Neither calculated nor measured, every value below is a machine-learned model's estimate of what the named method would find. Some random noise has been added.

Result for the Tl(0001)/ZrO2(-111) (baddeleyite structure) boundary decorated with S at 13.5 atoms per nm² (remark: not checked against measurements), ML-predicted r2SCAN level, work of separation: 0.01 J/m2.
Turning to an overlayer of Ba(110) on Zr-ended ZrB2(0001) (aluminium diboride structure) with 3.8 atoms of Cl per square nanometre at the buried interface (remark: not checked against measurements), the ML-predicted r2SCAN work of separation after relaxation amounts to 0.9 J/m².
The relaxed work of separation (cost per unit area of detaching the film, with the impurity on the more favourable face) obtained with ML-predicted r2SCAN+rVV10 for the Cu(111)/N-ended tungsten carbide-type TaN(10-12) interface with 5.8e14 atoms/cm² of F (remark: this method has passed no lab check, and failed one on pairs that react) is 0.4 J/m2.
Within the ML-predicted r2SCAN approximation, the separation energy per unit area (after relaxation, impurity kept on the side that minimizes the energy) for Au(111) in contact with Ti-ended tetragonal perovskite-type PbTiO3(100) across an interface containing N impurities at 6.1e14 cm⁻² (remark: not checked against measurements) takes the value about 0.0 J/m2.
We consider the Au(001)/LiYF4(112) (scheelite structure) interface with F at a dose of 1.2e15 cm^-2 (remark: this method failed a lab check: a work of adhesion's change between two substrates), for which the ML-predicted r2SCAN+rVV10 interfacial work of separation is 0.6 J/m2.
We consider Ag(111)/C49-type TiSi2(111) with N at a coverage of 1/2 ML between film and substrate (remark: this method has passed no lab check, and failed one on pairs that react), for which the ML-predicted r2SCAN+rVV10 relaxed film-substrate work of separation is about 1.1 J/m2.
The short answer is that the ML-predicted r2SCAN film-substrate work of separation (including relaxation, with the impurity remaining on the surface where it is more stable) for rhombohedral MoB2-type MoB2(10-14) coated with Au(001), with a sheet density of 8.6e14 N atoms per cm² at the boundary (remark: not checked against measurements) is 0.8 J/m2.
If ML-predicted r2SCAN+rVV10 is used for Sc2O3(110) (bixbyite structure) coated with Bi(0001), with F at an areal density of 5.9 nm^-2 at the boundary (remark: this method failed a lab check: a work of adhesion's change between two substrates), the resulting film-substrate work of separation (including relaxation, with the impurity remaining on the surface where it is more stable) is 1.3 J/m2.
In this work, the relaxed work of adhesion for a film of In(101) on TaN-ended Ta2N(-12-11) (ε-Fe2N structure) with 3.9e14 O atoms per square centimetre at the interface (remark: not checked against measurements) at the ML-predicted r2SCAN level is about 1.1 J/m2.
For TaN(110) (rock salt structure) covered first with 2.4e14 atoms/cm² of F and then with Tl(0001) (remark: not checked against measurements), the ML-predicted r2SCAN work of separation after relaxation is 0.87 J/m2.
